Approximate values: calculated results with some random noise added.

The approximate DFT-r2SCAN prediction for the interface segregation energy E_seg with respect to bulk Si of the Ge/Si(110) heterojunction with S on an interfacial Ge or Si site (0.8×10¹⁴ atoms/cm²) is -0.17 eV.
The approximate DFT-r2SCAN value of the E_a for diffusion for Mo migration by the vacancy mechanism in Al (Fm-3m, fcc, on Al's site, paired with a vacancy of Al) is about 3.03 eV.
When Fe in place of Ga or In at the interface of In0.5Ga0.5P on GaAs(001) (1.56×10¹⁴ per cm²) is treated with approximate DFT-HSE06, the partition energy E_part (in In₀.₅Ga₀.₅P − in GaAs) is about -0.2 eV.
In this work, the relative energy (Si site in the 2nd atomic layer of Si₀.₅Ge₀.₅ vs. main interface site) for Zn in place of Ge or Si at the interface of Si0.5Ge0.5 on Si(110) (1.19×10¹⁴ per cm²) (remark: the alloy is an ordered stand-in) at the approximate DFT-HSE06 level is about 0.01 eV.
With exchange and correlation described by approximate DFT-HSE06, the site energy when replacing gallium in the interior of GaSb, with the main interface site taken as zero for the InAs/GaSb(001) heterojunction with an interfacial Cd_Ga defect (1.33×10¹⁴ atoms/cm²) is about 0.1 eV.
The W_sep that approximate r2SCAN+rVV10 assigns to Ga(010) on MoB2(10−14) (rhombohedral MoB2 structure) is 2.88 J/m².
